# Predictions of a model fitted to DFT for materials that may not exist (not first-principles results)

When amorphous B0.6Ga0.4O0.91N0.39 on SiGe is calculated with ML-r2SCAN with hybrid band edges (remark: a learned potential made the glass; this method failed a lab check), the conduction band offset (CBO, the insulator minus the semiconductor) is 1.95 eV.
We ran ML-r2SCAN with hybrid band edges on amorphous Ta0.8Si0.2O2.06N0.23 on GaSb (remark: a learned potential made the glass; this method failed a lab check) and found that its conduction band offset (CBO, the insulator minus the semiconductor) is 1.30 eV.
We ran ML-r2SCAN with hybrid band edges on an a-Lu0.8Si0.2O1.6/gallium nitride gate stack (remark: a learned potential made the glass; this method failed a lab check) and found that its conduction band offset (CBO, the insulator minus the semiconductor) is 1.96 eV.
When an a-Ti0.6Er0.4O1.8/4H-SiC gate stack is calculated with ML-r2SCAN with hybrid band edges (remark: a learned potential made the glass; this method failed a lab check; 4f levels left out), the conduction band offset (CBO, the insulator minus the semiconductor) is -0.27 eV.
When an a-Tb0.6Nb0.4O1.9/gallium nitride gate stack is calculated with ML-r2SCAN with hybrid band edges (remark: a learned potential made the glass; this method failed a lab check; 4f levels left out), the conduction band offset (CBO, the insulator minus the semiconductor) is 1.19 eV.
We ran ML-r2SCAN with hybrid band edges on an a-Ga0.9Ba0.1O1.45/gallium antimonide gate stack (remark: a learned potential made the glass; this method failed a lab check) and found that its conduction band offset (CBO, the insulator minus the semiconductor) is 0.31 eV.
We ran ML-r2SCAN with hybrid band edges on an a-TiZrTe4/germanium gate stack (remark: a learned potential made the glass; this method failed a lab check) and found that its conduction band offset (CBO, the insulator minus the semiconductor) is 1.35 eV.
When amorphous Sm0.9Ta0.1O1.6 on 4H-SiC is calculated with ML-r2SCAN with hybrid band edges (remark: a learned potential made the glass; this method failed a lab check; 4f levels left out), the conduction band offset (CBO, the insulator minus the semiconductor) is -0.13 eV.
When an a-Er0.6Zn0.4O0.79N0.34/gallium nitride gate stack is calculated with ML-r2SCAN with hybrid band edges (remark: a learned potential made the glass; this method failed a lab check; 4f levels left out), the conduction band offset (CBO, the insulator minus the semiconductor) is 0.32 eV.
When an a-La0.6Si0.4O1.24N0.31/gallium nitride gate stack is calculated with ML-r2SCAN with hybrid band edges (remark: a learned potential made the glass; this method failed a lab check), the conduction band offset (CBO, the insulator minus the semiconductor) is 2.02 eV.
When an a-GeO2/InGaAs2 gate stack is calculated with ML-r2SCAN with hybrid band edges (remark: a learned potential made the glass; this method failed a lab check), the conduction band offset (CBO, the insulator minus the semiconductor) is 1.72 eV.
We ran ML-r2SCAN with hybrid band edges on an a-Ti0.6Ge0.4O2/gallium nitride gate stack (remark: a learned potential made the glass; this method failed a lab check) and found that its conduction band offset (CBO, the insulator minus the semiconductor) is 1.16 eV.
When an a-Tm2O3/4H-SiC gate stack is calculated with ML-r2SCAN with hybrid band edges (remark: a learned potential made the glass; this method failed a lab check; 4f levels left out), the conduction band offset (CBO, the insulator minus the semiconductor) is -0.08 eV.
We ran ML-r2SCAN with hybrid band edges on an a-Hf2La2O7/gallium nitride gate stack (remark: a learned potential made the glass; this method failed a lab check) and found that its conduction band offset (CBO, the insulator minus the semiconductor) is 1.85 eV.
We ran ML-r2SCAN with hybrid band edges on an a-Sc0.9Nb0.1O1.6/4H-SiC gate stack (remark: a learned potential made the glass; this method failed a lab check) and found that its conduction band offset (CBO, the insulator minus the semiconductor) is 0.26 eV.
When an a-Ge0.5Nb0.5O1.37N0.59/3C-SiC gate stack is calculated with ML-r2SCAN with hybrid band edges (remark: a learned potential made the glass; this method failed a lab check), the conduction band offset (CBO, the insulator minus the semiconductor) is 0.61 eV.
When amorphous Nb2O5 on monolayer WSe2 is calculated with ML-r2SCAN with hybrid band edges (remark: a learned potential made the glass; this method failed a lab check), the conduction band offset (CBO, the insulator minus the semiconductor) is -0.52 eV.
When an a-Ta0.8Si0.2O2.06N0.23/gallium nitride gate stack is calculated with ML-r2SCAN with hybrid band edges (remark: a learned potential made the glass; this method failed a lab check), the conduction band offset (CBO, the insulator minus the semiconductor) is 1.23 eV.
When an a-Ti0.8Hf0.2O2/gallium arsenide gate stack is calculated with ML-r2SCAN with hybrid band edges (remark: a learned potential made the glass; this method failed a lab check), the conduction band offset (CBO, the insulator minus the semiconductor) is 0.73 eV.
When an a-P0.7Ga0.3O2.2/4H-SiC gate stack is calculated with ML-r2SCAN with hybrid band edges (remark: a learned potential made the glass; this method failed a lab check), the conduction band offset (CBO, the insulator minus the semiconductor) is 3.22 eV.
When an a-ZnHfO3/4H-SiC gate stack is calculated with ML-r2SCAN with hybrid band edges (remark: a learned potential made the glass; this method failed a lab check), the conduction band offset (CBO, the insulator minus the semiconductor) is -0.15 eV.
When an a-Sr0.6Sc0.4O1.2/InGaP2 gate stack is calculated with ML-r2SCAN with hybrid band edges (remark: a learned potential made the glass; this method failed a lab check), the conduction band offset (CBO, the insulator minus the semiconductor) is 1.56 eV.
We ran ML-r2SCAN with hybrid band edges on amorphous B0.8Ba0.2O1.4 on 4H-SiC (remark: a learned potential made the glass; this method failed a lab check) and found that its conduction band offset (CBO, the insulator minus the semiconductor) is 2.13 eV.
We ran ML-r2SCAN with hybrid band edges on an a-Al0.6Ti0.4O0.38N0.88/indium antimonide gate stack (remark: a learned potential made the glass; this method failed a lab check) and found that its conduction band offset (CBO, the insulator minus the semiconductor) is 1.82 eV.